ML estimates for materials that may not exist (not simulated directly)

## rhombohedral Bi1 F1 Mg1 Sr1 [R-3m]
ML-r2SCAN + spin-orbit coupling results
spin-splitting strength α in the conduction band: 0.0000 eV Å

## tetragonal Ba1 Pt2 Se3 [P4_12_12]
ML-r2SCAN + spin-orbit coupling results
spin-splitting strength α in the conduction band: 0.1766 eV Å

## Sr2GaSbSe5 [Cmc21]
ML-r2SCAN + spin-orbit coupling results
spin-splitting strength α in the conduction band: 0.1772 eV Å

## K2SrMg4H12 [Pmma]
ML-r2SCAN + spin-orbit coupling results
spin-splitting strength α in the conduction band: 0.0000 eV Å

## Sr2PtZrO6 [P21/c]
ML-r2SCAN + spin-orbit coupling results
spin-splitting strength α in the conduction band: 0.0000 eV Å

## Ruddlesden–Popper Na2La2Ti3O10
ML-r2SCAN + spin-orbit coupling results
spin-splitting strength α in the conduction band: 0.0000 eV Å

## hexagonal Nb2 Ni3 O9 Sr1 [P6_3/m]
ML-r2SCAN + spin-orbit coupling results
spin-splitting strength α in the conduction band: 0.0000 eV Å

## monoclinic O4 Sr1 Tm2 [Cm]
ML-r2SCAN + spin-orbit coupling results
spin-splitting strength α in the conduction band: 0.0700 eV Å

## SnF2 [Cc]
ML-r2SCAN + spin-orbit coupling results
spin-splitting strength α in the conduction band: 0.1771 eV Å

## SrMg2Cl6 [P-31m]
ML-r2SCAN + spin-orbit coupling results
spin-splitting strength α in the conduction band: 0.0000 eV Å

## orthorhombic Cl3 Hg1 K1 [Pnma]
ML-r2SCAN + spin-orbit coupling results
spin-splitting strength α in the conduction band: 0.0000 eV Å

## O16H10LiN6S2 [P-1]
ML-r2SCAN + spin-orbit coupling results
spin-splitting strength α in the conduction band: 0.0000 eV Å